Surrogate-model predictions

crystal & theory & remark & interfacial work of separation [J m-2] \\
\hline
P6/mmm HfB2(10-11) on P63/mmc Ru(10-11) & surrogate r2SCAN+rVV10 & - & 4.9 \\
rhombohedral Ba₂PCl(01-12)/rhombohedral RbSmS₂(10-14) & surrogate r2SCAN+rVV10 & - & 0.6 \\
tetragonal Ta₂Ni(101)/orthorhombic ZrPtGe(100) & surrogate r2SCAN+rVV10 & - & 4.1 \\
hexagonal WB₂(10-12)/cubic YZn(110) & surrogate r2SCAN+rVV10 & - & 3.4 \\
Cu₃Au(111) coating on TiSi(110) & surrogate r2SCAN+rVV10 & this method has passed no lab check, and failed one on pairs that react & 2.8 \\
trigonal CaI₂(0001)/tetragonal WO₃(001) & surrogate r2SCAN+rVV10 & - & 0.2 \\
body-centered cubic Mo(111)/hexagonal Ru₇B₃(0001) & surrogate r2SCAN+rVV10 & - & 5.6 \\
orthorhombic ScGe(001)/cubic SrMg(111) & surrogate r2SCAN+rVV10 & - & 1.6 \\
cubic ScB₁₂(111)/hexagonal Na₃As(10-10) & surrogate r2SCAN+rVV10 & this method failed a lab check: work of separation & 1.2 \\
α-Al(100)/cubic CuI(100) & surrogate r2SCAN+rVV10 & this method failed a lab check: work of separation & 0.8 \\
tetragonal CuInSe₂(101)/orthorhombic BaPdS₂(110) & surrogate r2SCAN+rVV10 & - & 0.5 \\
cubic YIr₂(100)/trigonal Sm₂O₂S(01-11) & surrogate r2SCAN+rVV10 & this method failed a lab check: work of separation & 1.6 \\
tetragonal YSi₂(101)/orthorhombic CuSe₂(010) & surrogate r2SCAN+rVV10 & - & 2.2 \\
C2/m TaSb2(20-1) on Cmcm TiSi2(010) & surrogate r2SCAN+rVV10 & - & 2.1 \\
tetragonal TlInSe₂(100)/orthorhombic YF₃(101) & surrogate r2SCAN+rVV10 & - & 0.4 \\
tetragonal TiGa₃(101)/trigonal Sb₂Te(0001) & surrogate r2SCAN+rVV10 & - & 1.1 \\
face-centered cubic Rh(110)/cubic Ba₃SnO(100) & surrogate r2SCAN+rVV10 & - & 2.7 \\
fcc Cu(100)/A15 Nb₃Te(111) & surrogate r2SCAN+rVV10 & - & 3.3 \\
hexagonal Sc₂O₂S(0001)/rhombohedral NaBiO₃(0001) & surrogate r2SCAN+rVV10 & - & 0.6 \\
tetragonal MnO₂(101)/orthorhombic CsO(010) & surrogate r2SCAN+rVV10 & - & 1.1 \\
monoclinic HfTe₃(001)/cubic LuMg(100) & surrogate r2SCAN+rVV10 & - & 2.5 \\
cubic Si(111)/cubic RbBr(100) & surrogate r2SCAN+rVV10 & - & 0.4 \\
Re(0001) on BaO-ended BaTiO3(001) (cubic perovskite structure) & surrogate r2SCAN+rVV10 & this method failed a lab check: a work of adhesion's change between two substrates & 0.8 \\
P41212 Ti5Si4(101) on Pm-3m ZrRu(110) & surrogate r2SCAN+rVV10 & - & 3.7 \\
cubic TiC(100)/NaCl-type HoN(100) & surrogate r2SCAN+rVV10 & this method failed a lab check: work of separation & 1.3 \\
Re(0001) coating on NbO(110) & surrogate r2SCAN+rVV10 & this method has passed no lab check, and failed one on pairs that react & 3.6 \\
RuAl(110) coating on VB(111) & surrogate r2SCAN+rVV10 & this method has passed no lab check, and failed one on pairs that react & 4.7 \\
ζ-Fe2N-type W₂C(101)/trigonal Te(10-10) & surrogate r2SCAN+rVV10 & this method failed a lab check: work of separation & 3 \\
cubic ScSe(100)/tetragonal BaNb₄O₆(001) & surrogate r2SCAN+rVV10 & - & 1.3 \\
hexagonal Mg(10-11)/orthorhombic BaBr₂(001) & surrogate r2SCAN+rVV10 & this method failed a lab check: work of separation & 0.3 \\
hexagonal Tm(10-11)/Cu3Au-type HfIr₃(100) & surrogate r2SCAN+rVV10 & - & 5 \\
cubic Laves phase YRh₂(111)/cubic LaZn(100) & surrogate r2SCAN+rVV10 & - & 3.3 \\